Approximate values from a learned model for materials that may not exist (not first-principles results):

* Gd2YScSiGeO10 (space group P-1): ML-HSE06 predicted band-gap energy 6.07 eV
* Ba4SnRu3O12 (space group R-3m): ML-HSE06 predicted band-gap energy 1.50 eV
* Sc2PCl2 (space group P-3m1): ML-HSE06 predicted band-gap energy 0.00 eV
* Ga5AlSb5As (space group Pmm2): ML-G0W0 with spin-orbit coupling predicted band-gap energy 0.75 eV
* HgCdSe2 (space group Pmn21): ML-HSE06 predicted band-gap energy 0.59 eV
* Zr2Ti4Zn2In7Ag3 (space group Cm): ML-HSE06 predicted band-gap energy 0.00 eV
* Li5GdSi2O8 (space group P21): ML-HSE06 predicted band-gap energy 6.66 eV
* NaCeAgSe3 (space group P21/m): ML-G0W0 with spin-orbit coupling predicted band-gap energy 1.48 eV
* MgBAsO5 (space group P21/c): ML-evGW0 predicted band-gap energy 7.01 eV
* HfTiSe4 (space group P2/c): ML-GW (G0W0 from r²SCAN) predicted band-gap energy 0.89 eV
* BiSnF5 (space group P4mm): ML-HSE06 predicted band-gap energy 4.33 eV
* Al4Ga2O9 (space group C2/m): ML-HSE06 predicted band-gap energy 5.63 eV
* Li6V2OF11 (space group P1): ML-HSE06 predicted band-gap energy 2.90 eV
* FeCo2Pd5 (space group Pbam): ML-HSE06 predicted band-gap energy 0.00 eV
* calcium molybdate (space group Cmcm): ML-HSE06 predicted band-gap energy 5.57 eV
* Cs3Na6V3Se4S8 (space group P1): ML-DD-r²SCANH with spin-orbit coupling predicted band-gap energy 2.75 eV
* Na5CoF8 (space group Cmmm): ML-HSE06 predicted band-gap energy 4.27 eV
* La6Tl2BiS3 (space group C2/m): ML-HSE06 predicted band-gap energy 0.00 eV
* Sc3MoN5 (space group P21/m): ML-HSE06 predicted band-gap energy 1.71 eV
* GaAlGe5O13 (space group P-1): ML-HSE06 predicted band-gap energy 4.19 eV
* Cs2HgPd4Pt2 (space group R-3m): ML-HSE06 predicted band-gap energy 0.00 eV
* WGa2C2 (space group P-6m2): ML-HSE06 predicted band-gap energy 0.00 eV
* CsRbPdH2 (space group R3m): ML-HSE06 predicted band-gap energy 2.84 eV
* SrNbO(IO3)5 (space group Cc): ML-HSE06 predicted band-gap energy 4.20 eV